Task: estimate the ML-r²SCAN result for trigonal Zr3Si2O(AsO4)6 (P-31c).
Answer: m_e* 2.11 mₑ

Q: What does ML-r2SCAN+rVV10 give for orthorhombic Sr3TaF11 (Fmmm)?
A: The m_e* is 19.3 mₑ.

Q: What does ML-r²SCAN give for rhombohedral Ag3Mg2SbO6 (R-3c)?
A: The m_e* is 0.47 mₑ.

Q: What does ML-r2SCAN+rVV10 give for tetragonal BeMnGa4Se8 (P-4)?
A: The m_e* is 0.50 mₑ.

Task: estimate the ML-r²SCAN result for cubic Li6CaI8 (Fm-3m).
Answer: m_e* 0.65 mₑ

Q: What does ML-r2SCAN+rVV10 give for monoclinic K2LiNpS4 (P2/m)?
A: The m_e* is 6.7 mₑ.

Q: What does ML-r2SCAN+rVV10 give for tetragonal RbIBr (I4/mmm)?
A: The m_e* is 0.99 mₑ.

Task: estimate the ML-r²SCAN result for trigonal Ba3Mg4Ge3O13 (P312).
Answer: m_e* 0.41 mₑ

Q: What does ML-r2SCAN+rVV10 give for rhombohedral CuZr16Br31 (R3m)?
A: The m_e* is 3.2 mₑ.

Q: What does ML-r²SCAN give for CdAg2SiF8 (P2/m)?
A: The m_e* is 0.57 mₑ.

Q: What does ML-r²SCAN give for monoclinic K3SnCl5 (P21/c)?
A: The m_e* is 1.76 mₑ.

Task: estimate the ML-r²SCAN result for monoclinic Ca2UO5 (C2/c).
Answer: m_e* 35 mₑ

Task: estimate the ML-r2SCAN+U result for monoclinic Co3Mn3Sn2O16 (Cm).
Answer: m_e* 12.8 mₑ

Task: estimate the ML-r2SCAN+rVV10 result for rhombohedral CsPaAs2 (R-3m).
Answer: m_e* 7.4 mₑ

Q: What does ML-r2SCAN+U+rVV10 give for CsNa2MnCl6 (P1)?
A: The m_e* is 11.3 mₑ.

Task: estimate the ML-HSE06 with spin-orbit coupling where it matters, over all directions result for orthorhombic CaSnO3 (Pnma).
Answer: m_e* 0.41 mₑ